Surrogate-model predictions

I4/m Nb5Te4 (110) deposited on P21/c bismuth oxide (010) by surrogate r2SCAN+rVV10 (remark: this method failed a lab check: work of separation) -> work of separation 0.5 J/m²
Pmmn chromium sulfide bromide (001) deposited on I4/mmm bismuth oxyselenide (103) by surrogate r2SCAN+rVV10 -> work of separation 0.2 J/m²
Fm-3m zirconium nitride (100) deposited on Pmc21 ScAlN2 (110) [wurtzite (10-10)] by surrogate r2SCAN+rVV10 (remark: this method failed a lab check: work of separation) -> work of separation 1.7 J/m²
I4/m Ti5Te4 (110) deposited on Cmcm YGe (010) by surrogate r2SCAN+rVV10 -> work of separation 1.1 J/m²
Sr(111) on GaN(11−20) (wurtzite structure) by surrogate r2SCAN+rVV10 (remark: this method failed its lab check) -> work of separation 1.7 J/m²
Fm-3m tantalum carbide (100) deposited on Fm-3m erbium arsenide (100) by surrogate r2SCAN+rVV10 -> work of separation 1.3 J/m²
Fd-3m LaNi2 (111) deposited on R-3m Ba3As2O8 (0001) by surrogate r2SCAN+rVV10 (remark: this method failed a lab check: work of separation) -> work of separation 0.9 J/m²
C2/m CuAl(001) on I4/mmm SnF4(001) by surrogate r2SCAN+rVV10 (remark: this method failed a lab check: work of separation) -> work of separation 1.7 J/m²
P212121 barium metasilicate (001) deposited on Pnma germanium monosulfide (100) by surrogate r2SCAN+rVV10 -> work of separation 0.5 J/m²
Pm-3m LuPd(110) on F-43m BAs(110) by surrogate r2SCAN+rVV10 (remark: this method failed a lab check: work of separation) -> work of separation 2.4 J/m²
F-43m boron nitride (100) deposited on I-42d cadmium germanium arsenide (100) by surrogate r2SCAN+rVV10 -> work of separation 1.1 J/m²
P4/mmm MnGa (001) deposited on I41/amd thorium tetrachloride (001) by surrogate r2SCAN+rVV10 (remark: this method failed a lab check: work of separation) -> work of separation 0.8 J/m²
I41md niobium arsenide (001) deposited on I-4 boron phosphate (100) by surrogate r2SCAN+rVV10 (remark: this method failed a lab check: work of separation) -> work of separation 1.1 J/m²
Pm-3m CoAl(110) on P-43m Cu3TaSe4(110) by surrogate r2SCAN+rVV10 (remark: this method failed a lab check: work of separation) -> work of separation 1.2 J/m²
Cmce CoGe2(110) on F-43m BP(110) by surrogate r2SCAN+rVV10 (remark: this method failed a lab check: work of separation) -> work of separation 2 J/m²
Fd-3m LuRh2 (111) deposited on Pm-3m Cu3Au (111) by surrogate r2SCAN+rVV10 -> work of separation 3.6 J/m²
Pm-3n W(100) on Pnma HfSi(110) by surrogate r2SCAN+rVV10 -> work of separation 4.9 J/m²
P63/mmc strontium (0001) deposited on Pm-3m HfIr3 (111) by surrogate r2SCAN+rVV10 -> work of separation 2.5 J/m²
P4/mmm thallium tetrafluoroaluminate (001) deposited on Pm-3m scandium fluoride (100) by surrogate r2SCAN+rVV10 -> work of separation 0.2 J/m²
P-3m1 MgBe2N2 (0001) deposited on C2/c calcium dialuminate (11-1) by surrogate r2SCAN+rVV10 -> work of separation 1.2 J/m²
Fm-3m TiC(100) on P-3m1 MgBe2N2(0001) by surrogate r2SCAN+rVV10 (remark: this method failed a lab check: work of separation) -> work of separation 0.8 J/m²
I4/mcm CoSn2(101) on F-43m SiC(110) by surrogate r2SCAN+rVV10 (remark: this method failed a lab check: work of separation) -> work of separation 2.6 J/m²
Ce(111) on MoN(0001) (δ-MoN structure) by surrogate r2SCAN+rVV10 (remark: this method has passed no lab check, and failed one on pairs that react) -> work of separation 4.1 J/m²
Fd-3m MgCu2 (111) deposited on Pm-3m NdCd (111) by surrogate r2SCAN+rVV10 -> work of separation 2.3 J/m²